Estimates for ideal, clean interfaces

V<sub>2</sub>O<sub>5</sub>(001)/CdO(100) interface
functional: estimated r2SCAN+rVV10
separation work: 0.42 J/m²

Fm-3m Rh(100) on R-3m Th3N4(0001)
functional: estimated r2SCAN+rVV10
remark: this method failed a lab check: work of separation
separation work: 2.51 J/m²

HoTl(110)/LuIr<sub>2</sub>(110) interface
functional: estimated r2SCAN+rVV10
separation work: 3.64 J/m²

TaO<sub>2</sub>(110)/cubic La(111) interface
functional: estimated r2SCAN+rVV10
separation work: 2.44 J/m²

tetragonal PbTiO<sub>3</sub>(100)/ThOS(001) interface
functional: estimated r2SCAN+rVV10
separation work: 1.04 J/m²

Fm-3m ZrN(100) on F-43m InSb(100)
functional: estimated r2SCAN+rVV10
remark: this method failed a lab check: work of separation
separation work: 1.24 J/m²

cubic CdS(100)/CaCl<sub>2</sub>(010) interface
functional: estimated r2SCAN+rVV10
separation work: 0.45 J/m²

Zn(0001)/rock salt-type KCl(001) interface
functional: estimated r2SCAN+rVV10
remark: this method failed a lab check: a work of adhesion's change between two substrates
ideal work of separation (W<sub>sep</sub>): 0.29 J/m²

Ti<sub>5</sub>Te<sub>4</sub>(110)/CoPt(001) interface
functional: estimated r2SCAN+rVV10
separation work: 2.37 J/m²

MgO(100)/CaCd<sub>2</sub>Sb<sub>2</sub>(10-11) interface
functional: estimated r2SCAN+rVV10
separation work: 0.41 J/m²

Sn(100)/Zr<sub>3</sub>O(10-11) interface
functional: estimated r2SCAN+rVV10
separation work: 2.55 J/m²

PdAs<sub>2</sub>(111)/hexagonal C(0001) interface
functional: estimated r2SCAN+rVV10
separation work: 0.47 J/m²

Ti<sub>2</sub>GaN(0001)/HoTl(110) interface
functional: estimated r2SCAN+rVV10
separation work: 3.16 J/m²

Nb<sub>2</sub>C(100)/CoB(001) interface
functional: estimated r2SCAN+rVV10
separation work: 5.48 J/m²

ScB<sub>12</sub>(111)/HfMo<sub>2</sub>(111) interface
functional: estimated r2SCAN+rVV10
separation work: 7.94 J/m²

MgH<sub>2</sub>(110)/KCl(100) interface
functional: estimated r2SCAN+rVV10
separation work: 0.25 J/m²